{"compound": "Yb3Ni3As5P", "space_group": "P-1", "method": "ML-r2SCAN", "estimated band gap [eV]": 0.00}
{"compound": "Sc2In3Al", "space_group": "Cmmm", "method": "ML-r2SCAN", "estimated band gap [eV]": 0.00}
{"compound": "Cr4F2O5", "space_group": "P-1", "method": "ML-r2SCAN+U", "estimated band gap [eV]": 2.38}
{"compound": "Ge5O12Si", "space_group": "P-1", "method": "ML-r2SCAN", "estimated band gap [eV]": 3.04}
{"compound": "Sc3Cu2Al7", "space_group": "R-3m", "method": "ML-r2SCAN", "estimated band gap [eV]": 0.00}
{"compound": "NaAl2F7", "space_group": "Cmmm", "method": "ML-r2SCAN", "estimated band gap [eV]": 7.68}
{"compound": "Ag2PtSi", "space_group": "C2/c", "method": "ML-r2SCAN+rVV10", "estimated band gap [eV]": 0.00}
{"compound": "O3SnZn", "space_group": "C2/c", "method": "ML-r2SCAN", "estimated band gap [eV]": 1.86}
{"compound": "Rb3Sb4Sr3", "space_group": "Cm", "method": "ML-r2SCAN", "estimated band gap [eV]": 0.06}
{"compound": "C8MoNbTi3W3", "space_group": "Pm", "method": "ML-r2SCAN", "estimated band gap [eV]": 0.00}
{"compound": "Cs8Sb2Se", "space_group": "P21/c", "method": "ML-r2SCAN+rVV10", "estimated band gap [eV]": 0.80}
{"compound": "Ta2NiIr", "space_group": "I4/mmm", "method": "ML-r2SCAN", "estimated band gap [eV]": 0.00}